Estimates, from a fitted model

For each compound: ML-estimated linear thermal expansion coefficient [10⁻⁶/K]; ML-estimated Young's modulus [gigapascals]; ML-estimated Vickers hardness H_V [gigapascals]
Ca4Br6O is 27.2 36 0.93
KAlSO4 (space group P63) is 20.4 55 3.53
tetragonal HgH (space group #139) is 35.7 21 0.71
Sr0.94Ca0.06O is 13.7 140 4.68
rhombohedral CsFeO2 (space group #166) is 14.5 64 2.45
Hf2SeN is 8.6 250 8.0
hexagonal Gd0.94Y0.06 (space group #194) is 11.6 55 0.72
Zn(SbSe2)2 (space group P42/mbc) is 14.7 34 1.05
ordered Hf0.75Ti0.25O2 is 7.0 250 10.1
Sr0.92Ba0.08CoO2.5 is 12.3 130 6.6
Cd2Re2Cl0.7O6.3 is 7.3 120 6.1
GeB2S5 is 13.7 38 3.56
Pr3ScO is 13.0 90 2.00
orthorhombic CsTiPO5 (space group #33) is 9.0 130 6.3
Tm2Cd3Ge3O12 is 7.0 130 7.5
Sc0.8Zr0.2Al3 is 15.3 160 3.10
Hf3Sb2 is 9.9 130 4.57
Sr4LaAl3O10 is 9.3 140 7.4
Ni2FeH6 is 17.3 160 4.08
monoclinic Zn2WO5 (space group #12) is 10.6 110 5.2
Cu2S5 is 14.4 62 2.54
Y2.9Ca0.1GaO6 is 10.1 170 9.7
SiRh3 is 10.1 250 7.0
CdSeO4 is 10.6 71 2.59